Machine-learning estimates, not calculations

| compound | functional | remark | result |
|---|---|---|---|
| Na(110) on Bi2O3(−101) (bismite structure) | surrogate r2SCAN+rVV10 | this method failed a lab check: a work of adhesion's change between two substrates | separation work 0.77 J/m² |
| P4/mbm Nb3B2(100) on Fd-3m Gd2Ti2O7(100) | surrogate r2SCAN+rVV10 | this method failed a lab check: work of separation | ideal work of separation (W_sep) 1.98 J/m² |
| Sb2TeSe2 (0001) [R3m] grown on RbHoSe2 (11-20) [R-3m] | surrogate r2SCAN+rVV10 | - | ideal work of separation (W_sep) 0.3 J/m² |
| Nb2B3 (010) [Cmcm] grown on Mg (10-11) [P6_3/mmc] | surrogate r2SCAN+rVV10 | - | ideal work of separation (W_sep) 2.72 J/m² |
| B13C2 (01-15) [R-3m] grown on PdCoO2 (01-12) [R-3m] | surrogate r2SCAN+rVV10 | - | ideal work of separation (W_sep) 3.1 J/m² |
| WS2 (0001) [P6_3/mmc] grown on NaMgF3 (001) [Pnma] | surrogate r2SCAN+rVV10 | - | ideal work of separation (W_sep) 0.22 J/m² |
| P63/mmc Ta3AlC2(0001) on R-3m TlSbTe2(0001) | surrogate r2SCAN+rVV10 | this method failed a lab check: work of separation | ideal work of separation (W_sep) 1.25 J/m² |
| C2/m TaSb2(001) on P63/m Ti3Se4(10-10) | surrogate r2SCAN+rVV10 | - | ideal work of separation (W_sep) 2.31 J/m² |
| interface between Ce (001) and LiTaO3 (11−20) (lithium niobate structure) | surrogate r2SCAN+rVV10 | this method failed a lab check: a work of adhesion's change between two substrates | separation work 1.98 J/m² |
| YPt2 (110) [Fd-3m] grown on SiC2N4 (110) [Pn-3m] | surrogate r2SCAN+rVV10 | this method failed a lab check: work of separation | ideal work of separation (W_sep) 1.28 J/m² |
| interface between Pb (111) and MgTiO3 (10−14) (ilmenite structure) | surrogate r2SCAN+rVV10 | this method failed a lab check: a work of adhesion's change between two substrates | separation work 0.46 J/m² |
| AlInAs2 (100) [P-4m2] [zincblende (110)] grown on Ba2In2O5 (100) [Ima2] | surrogate r2SCAN+rVV10 | - | ideal work of separation (W_sep) 2.64 J/m² |